Compound & Theory & Remark & n-SBH [eV] \\
\hline
TaPt2 contact on Si(001) & ML-r2SCAN with HSE06 band edges & this method failed a lab check & 0.63 \\